Values estimated by a neural network for possibly hypothetical materials (not calculations).

RbTbGeTe3 (P21/m, monoclinic) | ML-r²SCAN+rVV10 shifted to the HSE06 gap | lowest photon energy with direct absorption coefficient α_dir ≥ 10 μm⁻¹: 1.96 eV
PrGd16Nb3O32 (C2/m, monoclinic) | ML-r²SCAN shifted to the HSE06 gap | lowest photon energy with direct absorption coefficient α_dir ≥ 10 μm⁻¹: 3.15 eV
Rb2PtBr6 (Fm-3m, cubic) | ML-r²SCAN+rVV10 shifted to the HSE06 gap | lowest photon energy with direct absorption coefficient α_dir ≥ 10 μm⁻¹: 3.06 eV
C8H8CuF6N4Sb (P-1, triclinic) | ML-r²SCAN+rVV10 shifted to the HSE06 gap | lowest photon energy with direct absorption coefficient α_dir ≥ 10 μm⁻¹: 3.46 eV
Mn2GaTaO6 (R3, rhombohedral) | ML-r²SCAN+U shifted to the HSE06 gap | lowest photon energy with direct absorption coefficient α_dir ≥ 10 μm⁻¹: 4.69 eV
Pb3TiO6 (I-4, tetragonal) | ML-r²SCAN shifted to the HSE06 gap | lowest photon energy with direct absorption coefficient α_dir ≥ 10 μm⁻¹: 2.82 eV
LaNpO4 (C2/c, monoclinic) | ML-r²SCAN shifted to the HSE06 gap | lowest photon energy with direct absorption coefficient α_dir ≥ 10 μm⁻¹: 3.92 eV
Cu2NiH3Br3 (P42/mnm) | ML-r²SCAN+U shifted to the HSE06 gap | lowest photon energy with direct absorption coefficient α_dir ≥ 10 μm⁻¹: 2.94 eV
AgZn2Br5 (C2/c, monoclinic) | ML-r²SCAN shifted to the HSE06 gap + spin-orbit coupling | lowest photon energy with direct absorption coefficient α_dir ≥ 10 μm⁻¹: 4.71 eV
Ca3(AsO4)2 (P21/c, monoclinic) | ML-r²SCAN shifted to the HSE06 gap | lowest photon energy with direct absorption coefficient α_dir ≥ 10 μm⁻¹: 6.90 eV
Rb2TlRuCl6 (P-3m1, trigonal) | ML-r²SCAN+rVV10 shifted to the HSE06 gap | lowest photon energy with direct absorption coefficient α_dir ≥ 10 μm⁻¹: 3.35 eV
K8GeMo6O24 (P-1, triclinic) | ML-r²SCAN shifted to the HSE06 gap | lowest photon energy with direct absorption coefficient α_dir ≥ 10 μm⁻¹: 5.69 eV
Nb2MoO6 (P-31m, trigonal) | ML-r²SCAN+U shifted to the HSE06 gap | lowest photon energy with direct absorption coefficient α_dir ≥ 10 μm⁻¹: 1.20 eV
Si12H15NO3 (P-1, triclinic) | ML-r²SCAN+rVV10 shifted to the HSE06 gap | lowest photon energy with direct absorption coefficient α_dir ≥ 10 μm⁻¹: 3.75 eV
HfTaSBrO9 (P21/c, monoclinic) | ML-r²SCAN shifted to the HSE06 gap | lowest photon energy with direct absorption coefficient α_dir ≥ 10 μm⁻¹: 5.24 eV
Tl2EuCl4 (I4/mmm) | ML-r²SCAN+rVV10 shifted to the HSE06 gap | lowest photon energy with direct absorption coefficient α_dir ≥ 10 μm⁻¹: 3.75 eV
Rb2KTl3Cl6 (C2/m) | ML-r²SCAN+rVV10 shifted to the HSE06 gap | lowest photon energy with direct absorption coefficient α_dir ≥ 10 μm⁻¹: 5.15 eV
Si11H16O8 (P21, monoclinic) | ML-r²SCAN+rVV10 shifted to the HSE06 gap | lowest photon energy with direct absorption coefficient α_dir ≥ 10 μm⁻¹: 5.22 eV
K3Se2S (P-62m, hexagonal) | ML-r²SCAN+rVV10 shifted to the HSE06 gap | lowest photon energy with direct absorption coefficient α_dir ≥ 10 μm⁻¹: 4.10 eV
CaSmTaAgO6 (P-1) | ML-r²SCAN shifted to the HSE06 gap | lowest photon energy with direct absorption coefficient α_dir ≥ 10 μm⁻¹: 1.96 eV
Ba4SeSBr4 (R-3m) | ML-r²SCAN+rVV10 shifted to the HSE06 gap | lowest photon energy with direct absorption coefficient α_dir ≥ 10 μm⁻¹: 4.41 eV
NaCrSeO (R3m, rhombohedral) | ML-r²SCAN shifted to the HSE06 gap | lowest photon energy with direct absorption coefficient α_dir ≥ 10 μm⁻¹: 2.96 eV
Li2Rh2US6 (C2/m, monoclinic) | ML-r²SCAN shifted to the HSE06 gap | lowest photon energy with direct absorption coefficient α_dir ≥ 10 μm⁻¹: 2.17 eV
BaPdTeO6 (P-31c) | ML-r²SCAN shifted to the HSE06 gap | lowest photon energy with direct absorption coefficient α_dir ≥ 10 μm⁻¹: 3.78 eV
Te4H9C4O3 (Pm, monoclinic) | ML-r²SCAN shifted to the HSE06 gap | lowest photon energy with direct absorption coefficient α_dir ≥ 10 μm⁻¹: 1.64 eV
Ba5Sc8P2O22 (Fddd, orthorhombic) | ML-r²SCAN shifted to the HSE06 gap | lowest photon energy with direct absorption coefficient α_dir ≥ 10 μm⁻¹: 6.17 eV
Ge2Ag3US6 (C2/m) | ML-r²SCAN shifted to the HSE06 gap | lowest photon energy with direct absorption coefficient α_dir ≥ 10 μm⁻¹: 2.04 eV
Ca3Mo4O12 (Pmm2) | ML-r²SCAN+U shifted to the HSE06 gap | lowest photon energy with direct absorption coefficient α_dir ≥ 10 μm⁻¹: 1.35 eV
LiBe2BO4 (Pc, monoclinic) | ML-r²SCAN shifted to the HSE06 gap | lowest photon energy with direct absorption coefficient α_dir ≥ 10 μm⁻¹: 9.91 eV
Fr2MnTeO6 (P-31c, trigonal) | ML-r²SCAN+U shifted to the HSE06 gap | lowest photon energy with direct absorption coefficient α_dir ≥ 10 μm⁻¹: 4.25 eV
Cs8HgIn10 (P4/nnc, tetragonal) | ML-r²SCAN shifted to the HSE06 gap | lowest photon energy with direct absorption coefficient α_dir ≥ 10 μm⁻¹: 1.27 eV
BaMnO2Br (Cmcm) | ML-r²SCAN+U shifted to the HSE06 gap | lowest photon energy with direct absorption coefficient α_dir ≥ 10 μm⁻¹: 5.41 eV